Surrogate-model predictions

1. cubic HfW2(100) on a cubic gallium phosphide (100) substrate: ML-predicted r2SCAN+rVV10 (remark: this method failed a lab check: work of separation) ideal work of separation 4.58 J/m²
2. MAX-phase Ti2GaN(0001) on a cubic aluminum phosphide (110) substrate: ML-predicted r2SCAN+rVV10 (remark: this method failed a lab check: work of separation) ideal work of separation 3.08 J/m²